| Formula | Space group | Functional | m*_h,∥c [m0] |
|---|---|---|---|
| FrBiSrBr6 | P312 | ML-r2SCAN+rVV10 | 8.7 |
| KLu(SeO4)2 | P-3 | ML-r2SCAN | 6.2 |
| Sr3CaSi2 | Ibam | ML-r2SCAN | 0.61 |
| Ba2SrSn6Te3S10 | P-3m1 | ML-r2SCAN+rVV10 | 3.1 |
| SrBi2PtO6 | R3 | ML-r2SCAN | 3.5 |
| Ba2NCl | R-3m | ML-r2SCAN+rVV10 | 4.8 |
| ZnAs2N4 | R-3 | ML-r2SCAN | 1.70 |
| MgHgS2 | R-3m | ML-r2SCAN | 0.79 |
| KCdCrCl6 | P-31c | ML-r2SCAN+U+rVV10 | 16.4 |
| TlHgTeBr | R3m | ML-r2SCAN+rVV10 | 0.45 |
| VSb2Se4 | C2/m | ML-r2SCAN+rVV10 | 2.38 |
| BiGaWO6 | P-31c | ML-r2SCAN | 0.48 |